Surrogate-model predictions

- theta-Al2O3, 1NN complex of the S_O substitutional defect with P on the O sublattice: ML-HSE06 binding energy for E_F pinned at the valence band's top -0.98 eV
- diamond, Al substituting for C paired with substitutional Pt on the C sublattice: ML-estimated HSE06 energy lowering upon pairing, Al_C(0) + Pt_C(+1) → Al_C–Pt_C(+1) 3.64 eV
- ZrSiO4 in I41/amd, N_O substitutional defect next to the Ba-on-Si substitution: estimated HSE06 binding energy (positive if they attract) (Ba_Si(+1) + N_O(+2) → Ba_Si–N_O(+3)) 4.17 eV
- wurtzite BeO, interstitial Na beside the O vacancy: ML-estimated HSE06 neutral-state association energy 3.06 eV
- monoclinic HfO2 in P21/c, Mg on Hf's site next to interstitial Be: estimated HSE06 energy lowering upon pairing, Mg_Hf(0) + Be_i(+2) → Mg_Hf–Be_i(+2) 0.6 eV
- monoclinic ZrO2, Lu occupying one Zr site immediately neighbouring substitutional Ba on the Zr site: ML-estimated HSE06 pair binding energy (Ba_Zr(+1) + Lu_Zr(-1) → Ba_Zr–Lu_Zr(0)) 0.51 eV
- zinc-blende SiC, single Ag atom replacing C directly beside substitutional F on the Si site: estimated HSE06 pair binding energy for a Fermi level at the valence band's top 2.21 eV
- wurtzite ZnO, complex of an extra F atom between lattice sites and a single Si atom replacing Zn at nearest-neighbour separation: ML-HSE06 reaction energy gain for Si_Zn(+2) + F_i(-1) → Si_Zn–F_i(+1) 1.07 eV
- rhombohedral LaAlO3, substitutional K on the Al site with a single Y atom replacing La as its nearest neighbour: ML-HSE06 charge-neutral pair binding energy 0.48 eV
- wurtzite GaN, Mn_Ga-Zr_Ga pair: surrogate HSE06 neutral-state association energy 2.21 eV
- diamond-cubic Ge, nearest-neighbor pair of an extra, interstitial carbon atom and a tellurium atom occupying a germanium site: ML-HSE06 energy gain upon Te_Ge(+2) + C_i(-1) → Te_Ge–C_i(+1) 0.93 eV
- bixbyite Y2O3, complex of the Ga-on-Y substitution and substitutional Ca on the Y site at nearest-neighbour separation: estimated HSE06 pair binding energy at total charge +1 0.72 eV
- hexagonal BN, Lu_B-H_i pair: ML-HSE06 binding energy of the complex formed via Lu_B(0) + H_i(+1) → Lu_B–H_i(+1) 2.02 eV
- α-quartz SiO2, Ba on Si's site next to Li on Si's site: estimated HSE06 binding energy (positive if they attract) (Ba_Si(-1) + Li_Si(-1) → Ba_Si–Li_Si(-2)) 2.94 eV
- crystalline InGaZnO4, with Ga and Zn ordered in rows, first-neighbour pair formed by W occupying one In site and one Mg atom in place of a host In atom: estimated HSE06 binding energy (positive if they attract) (Mg_In(-1) + W_In(+3) → Mg_In–W_In(+2)) 1.13 eV
- wurtzite AlN, 1NN complex of the Fe-on-Al substitution with Hf substituting for Al: ML-estimated HSE06 stabilization energy of the pair in Fe_Al(-1) + Hf_Al(-1) → Fe_Al–Hf_Al(-2) 0.57 eV